Estimated by a model fitted to DFT

* InGaZnO4 (IGZO) (space group P2/m), Va_In-Ba_In associate, chemically ordered alloy: surrogate HSE06 (remark: shallow levels aren't counted) (+/0) defect level above the top of the valence band 0.7 eV
* rutile (titania), Ti_O-Mo_Ti associate: ML-HSE06 (remark: shallow levels aren't counted) (2+/+) defect level above the top of the valence band 2.68 eV
* alpha-beryllia, Va_Be-Zr_Be associate: estimated HSE06 (remark: shallow levels aren't counted) (-/2-) defect level above the top of the valence band 7.47 eV
* sinoite (disilicon dinitride oxide), H_i-I_O associate: estimated HSE06 (remark: shallow levels aren't counted) (2+/0) defect level above the top of the valence band 2.74 eV
* GaN (gallium(III) nitride), Sr_Ga-Cd_Ga associate: ML-HSE06 (remark: shallow levels aren't counted) (0/-) defect level above the top of the valence band 0.62 eV
* o-hafnium dioxide (space group Pca21), Va_Hf-P_O associate: ML-HSE06 (remark: shallow levels aren't counted) (3+/-) defect level above the top of the valence band 2.71 eV
* HfSiO4 (space group I41/amd), Cd on Hf's site next to Y on Hf's site: surrogate HSE06 (remark: shallow levels aren't counted) (+/0) defect level above the top of the valence band 0.08 eV
* cubic Sc2O3 (space group Ia-3), Br on O's site next to Ti on Sc's site: ML-predicted HSE06 (remark: shallow levels aren't counted) (0/2-) defect level above the top of the valence band 5.39 eV